Machine-learning estimates for real and hypothetical materials (not first-principles results):

When VInF₄ (I4̄2m) is calculated with ML-HSE06 with spin-orbit coupling where it matters, over all directions, the me* is 11 m0.
When Rb₂Ga₂O(AsO₄)₂ (Pnma) is calculated with ML-r2SCAN+U, the me* is 0.4 m0.